Machine-learning estimates, not calculations

- bcc W(110) on rhombohedral RbSmSe<sub>2</sub>(10-14): ML-estimated r2SCAN+rVV10 (remark: this method failed a lab check: work of separation) work of separation (WoS) 1.5 J/m²
- bcc W(110) on hexagonal LaBr<sub>3</sub>(10-10): ML-estimated r2SCAN+rVV10 (remark: this method failed a lab check: work of separation) work of separation (WoS) 0.6 J/m²
- cubic LaMg(110) on β-YSF(10-10): ML-estimated r2SCAN+rVV10 (remark: this method failed a lab check: work of separation) work of separation (WoS) 1.1 J/m²
- rock salt-structured LiF(001) covered by Ce(001): ML-estimated r2SCAN+rVV10 (remark: this method failed a lab check: a work of adhesion's change between two substrates) interfacial cleavage energy 0.4 J/m²
- P63/m Si3N4(0001) on P-3m1 SrMg2As2(0001): ML-estimated r2SCAN+rVV10 work of separation (WoS) 2.5 J/m²
- Fm-3m LaMg3(110) on Fd-3m YRh2(110): ML-estimated r2SCAN+rVV10 work of separation (WoS) 3.1 J/m²
- cubic SrCl<sub>2</sub>(111) on cubic RbH(100): ML-estimated r2SCAN+rVV10 work of separation (WoS) 0.2 J/m²
- P4/nmm CaHCl(001) on P4/nmm WO3(001): ML-estimated r2SCAN+rVV10 work of separation (WoS) 0.5 J/m²
- monoclinic Ga<sub>4</sub>GeO<sub>8</sub>(001) on monoclinic Gd<sub>3</sub>BiO<sub>3</sub>(100): ML-estimated r2SCAN+rVV10 work of separation (WoS) 1.4 J/m²
- hexagonal TaB<sub>2</sub>(10-12) on tetragonal MnPd(001): ML-estimated r2SCAN+rVV10 work of separation (WoS) 4.3 J/m²
- rhombohedral Ga<sub>2</sub>O<sub>3</sub>(01-12) on orthorhombic SrSi<sub>6</sub>N<sub>8</sub>(010): ML-estimated r2SCAN+rVV10 work of separation (WoS) 2.3 J/m²
- AlB2-type YbSi<sub>2</sub>(11-21) on trigonal SnSe<sub>2</sub>(0001): ML-estimated r2SCAN+rVV10 (remark: this method failed a lab check: work of separation) work of separation (WoS) 1.1 J/m²
- P-3m1 Zr5Te6(11-20) on Pm-3n Mo3Ga(100): ML-estimated r2SCAN+rVV10 work of separation (WoS) 3 J/m²
- cubic YH<sub>2</sub>(111) on orthorhombic FeAl<sub>6</sub>(001): ML-estimated r2SCAN+rVV10 work of separation (WoS) 1.7 J/m²
- tetragonal Ba<sub>2</sub>ZnN<sub>2</sub>(101) on cubic ZnSe(110): ML-estimated r2SCAN+rVV10 work of separation (WoS) 0.4 J/m²
- cubic MgAu(111) on TaN(11-20) [P-6m2]: ML-estimated r2SCAN+rVV10 work of separation (WoS) 2.7 J/m²
- cubic SrHg(100) on cubic CsCl(110): ML-estimated r2SCAN+rVV10 (remark: this method failed a lab check: work of separation) work of separation (WoS) 0.3 J/m²
- Sr-terminated orthorhombic perovskite-structured SrZrO<sub>3</sub>(101) covered by Al(001): ML-estimated r2SCAN+rVV10 (remark: this method failed a lab check: a work of adhesion's change between two substrates) interfacial cleavage energy 1.1 J/m²
- cubic Si(100) on orthorhombic SrZrO<sub>3</sub>(010): ML-estimated r2SCAN+rVV10 work of separation (WoS) 1.4 J/m²
- trigonal Ta<sub>2</sub>C(01-11) on fcc Au(100): ML-estimated r2SCAN+rVV10 work of separation (WoS) 3.3 J/m²
- rock-salt NdS(100) on fcc Pt(111): ML-estimated r2SCAN+rVV10 work of separation (WoS) 3 J/m²
- PdTe(0001) on a BaNiO3(10-10) substrate: ML-estimated r2SCAN+rVV10 (remark: this method failed a lab check: work of separation) work of separation (WoS) 0.8 J/m²
- orthorhombic Ag<sub>2</sub>SO<sub>4</sub>(011) on cubic NaBr(110): ML-estimated r2SCAN+rVV10 work of separation (WoS) 0.9 J/m²
- D03 Fe<sub>3</sub>Si(100) on α-Pt<sub>2</sub>Si(100): ML-estimated r2SCAN+rVV10 work of separation (WoS) 3.9 J/m²